# ML estimates for known or invented materials

Formula	Theory	Remark	Ideal work of separation (W_sep) [J/m²]
film of Sb(0001) on ZrSi(111)	ML-r2SCAN+rVV10	this method failed a lab check	0.98
film of Ca(111) on Ta3N5(011)	ML-r2SCAN+rVV10	this method failed a lab check	1.95
V(110) on TiC(001) (rock salt structure)	ML-r2SCAN+rVV10	this method failed a lab check	4.19
film of Al(001) on CaWO4(001)	ML-r2SCAN+rVV10	this method failed a lab check	0.57
film of Be(0001) on Pd2Si(0001)	ML-r2SCAN+rVV10	this method failed a lab check	2.81
film of Tl(0001) on Nb2O5(110)	ML-r2SCAN+rVV10	this method failed a lab check	0.58
film of CuAu(101) on TiO2-terminated BaTiO3(001)	ML-r2SCAN+rVV10	this method failed a lab check	1.11
film of Ta(110) on NbSi2(0001)	ML-r2SCAN+rVV10	this method failed a lab check	4.99